Estimates, from a fitted model

ML-estimated θ_D [K]
Zn₃Cd₂Ge₂As₆: 260
TaSiPd: 340
Mg₀.₆Cu₀.₄F₂: 520
Mo₅SiB₁.₅P₀.₅: 480
NbSeSi: 340
SrMg₂As₂: 350
Ta₀.₁Nb₀.₉: 260
Ge₃LaNi: 300
LuRu₀.₀₄Ni₀.₉₆Al₄Ge₂: 390
LaFeNO: 370
WO₀.₃F₂.₇: 260
Hf₀.₇In₀.₃Te: 200
CdSi₂Ag₄S₇ (#9): 220
MnBrO: 220
Na₂Re₂Sb₂O: 210
Na₀.₉₈Ag₀.₀₂I (#225): 160
ZrIr₂Ga: 320
CeAl₂Ge₂: 290
Ba₀.₅₇Mn₀.₄₃P: 280
GaNi2Ge2 (I4/mmm): 320
ZrFeTiVNb: 300
Eu(BiRh)₂: 150
ZrTiW: 250
EuIr₄Ge₁₂: 240
Mn2Ge4O: 340
LaRhW: 170
Al1.02Fe0.834Au0.1022Cu0.0438: 510
CaAl₂Ir₂: 290
ErNi₀.₅₇₆Co₀.₃₈₄Sb: 280
SrIr₄In₈: 230
MgScGeSbPd₂: 270
V14H6S2Cl2OF3: 460